Estimates from a network trained on simulations for real and hypothetical materials (not calculations)

Within ML-HSE06 hybrid DFT, the (0 0 1) surface plane of K4Ge(As2S6)2 in C2/c, No. 15 (from the bulk band edges) is found to have an electron affinity of 2.96 eV.

Within ML-HSE06 hybrid DFT, the (2 1 1) surface plane of Fe2(CO3)3 in I213, No. 199 (from the bulk band edges) is found to have an electron affinity of 5.36 eV.